Predictions of a model fitted to DFT (not simulated directly)

Task: estimate the ML-r²SCAN+rVV10 result for amorphous Ga59Sb30Si11 oxide (remark: a learned potential made the glass).
Answer: average bond distance 1.905 angstrom

Q: What does ML-r²SCAN+rVV10 give for melt-quenched amorphous Ge0.23As0.24Te0.31Se0.22 (remark: a learned potential made the glass)?
A: The average bond distance is 2.532 angstrom.